Formula; Symmetry; System; Theory; Result
tetragonal Ca2Ni3AgGa4; P-4m2; -; ML-DFT-r2SCAN; lateral contraction ratio ν 0.391
tetragonal Ga2S5; I4/m; 300 K; ML-r2SCAN+rVV10; v_median of heat-carrying phonons 2.71 km s⁻¹
orthorhombic Y6MnSe4; Cmcm; -; ML-r2SCAN+rVV10; magnetization M 0.001 μ_B/atom
rhombohedral CeTi3N4; R-3m; -; ML-DFT-r2SCAN; magnetization M 0.000 μ_B/atom
PtLa2Ca; Cmcm; -; ML-DFT-r2SCAN; root-mean-square Fermi velocity 2.92 ×10⁵ m/s
SiAu; P21/m; -; ML-DFT-r2SCAN; bare conduction-electron plasma energy E_p 2.45 eV
orthorhombic SrNH; Pnma; -; ML-r2SCAN shifted to the HSE06 gap; η_max of an ideal 0.5 μm thick solar cell (direct transitions only) 2.2 %
Mg2Al2As2Se5S5; P-1; -; ML-DFT-r2SCAN; r²SCAN energy gap without spin-orbit interaction 1.77 eV
Ra2Th2SnH12Ru2; R-3m; -; ML-DFT-r2SCAN; electron effective mass in the ab plane 1.19 m0
monoclinic CaAlO(InO3); C2/c; -; ML-DFT-r2SCAN; conduction-band effective mass along c 0.39 m0
ZnGa2SbTe3Se2; P3; -; ML-r2SCAN+rVV10 and r2SCAN; effective mass of the hole polaron 0.99 m0
orthorhombic CrCuSb; Pnma; -; ML-DFT-r2SCAN; lateral contraction ratio ν 0.318